Machine-learning estimates, not calculations

bixbyite yttrium(III) oxide, diffusion of O-site S via O vacancies, q = +2; ML-predicted r2SCAN; migration barrier: 1.94 eV
aluminum arsenide, diffusion of As-site F via As vacancies, q = -1; ML-HSE06; migration barrier: 2.55 eV
zinc telluride, Ru_i migration, q = 0; ML-predicted HSE06; migration barrier: 0.92 eV
orthorhombic yttrium trifluoride, diffusion of F-site Ga via F vacancies, q = +1; surrogate HSE06; migration barrier: 1.38 eV
garnet Y3Al5O12, interstitial vanadium diffusion, q = +2; ML-estimated r2SCAN; migration barrier: 1.13 eV
ruthenium metal, diffusion of Ru-site As via Ru vacancies; estimated r2SCAN; migration barrier: 2.05 eV
α-quartz germanium oxide, Ga_i migration, q = -1; ML-estimated r2SCAN; migration barrier: 1 eV
WC-type tantalum mononitride, diffusion of Ta-site Se via Ta vacancies; estimated r2SCAN; migration barrier: 3.69 eV